Estimates for ideal, clean interfaces

crystal & functional & remark & work of separation [J/m²] \\
\hline
TiB$_2$(0001) on a ZrTe$_2$(0001) substrate & estimated r2SCAN+rVV10 & - & 2.1 \\
RhSi(100) on a V$_3$S(100) substrate & estimated r2SCAN+rVV10 & - & 3.25 \\
P63/mmc La(0001) on P42/mnm SnO2(110) & estimated r2SCAN+rVV10 & this method failed a lab check: work of separation & 3.15 \\
Zr$_3$AlN(010) on a Ta$_2$Ni(110) substrate & estimated r2SCAN+rVV10 & - & 4.9 \\
NbTe$_4$(110) on an AlP(110) substrate & estimated r2SCAN+rVV10 & this method failed a lab check: work of separation & 0.62 \\
ZrSiS(001) on a Co$_2$B(110) substrate & estimated r2SCAN+rVV10 & - & 2.33 \\
Hf$_5$Si$_3$(0001) on a CoGa(111) substrate & estimated r2SCAN+rVV10 & - & 4.54 \\
Lu$_2$Ti$_2$O$_7$(100) on a HfGeO$_4$(001) substrate & estimated r2SCAN+rVV10 & - & 1.55 \\
CuAl$_2$(110) on an YPt$_2$(111) substrate & estimated r2SCAN+rVV10 & - & 3.59 \\
LaMg$_2$(111) on a Ti$_2$AlN(0001) substrate & estimated r2SCAN+rVV10 & - & 2.78 \\
Co$_2$MnAl(110) on a SrTl(110) substrate & estimated r2SCAN+rVV10 & - & 2.26 \\
P-6m2 WC(10-10) on Im-3m Cr(100) & estimated r2SCAN+rVV10 & - & 4.72 \\